Surrogate-model predictions

We ran ML-predicted r2SCAN+rVV10 on TiN (100) (Fm3̄m) grown on BaS₃ (100) (P4̄2₁m) (remark: this method failed a lab check: work of separation) and found that its work of interfacial separation is 0.6 J m⁻².
We ran ML-predicted r2SCAN+rVV10 on MoSe₂ (0001) (P6₃/mmc) grown on OsSb₂ (110) (Pnnm) and found that its work of interfacial separation is 0.3 J m⁻².